Estimates for ideal, clean interfaces

| crystal | method | separation work [J/m2] |
|---|---|---|
| Fd-3m NdMg2(111) on Pm-3m TiRe(100) | ML-predicted r²SCAN+rVV10 | 3.69 |
| YMg(110) [Pm-3m]/Fe3Al(100) [Fm-3m] interface | ML-predicted r²SCAN+rVV10 | 2.64 |